ML estimates for possibly hypothetical materials.

Ba₃Ga₂Al₂ (No. 12)
functional: ML-r2SCAN meta-GGA
interband contribution to ε2 at 1 eV: 20.5

Co₂FePb (No. 63)
functional: ML-r2SCAN meta-GGA
reflectivity (633 nm): 60.6 %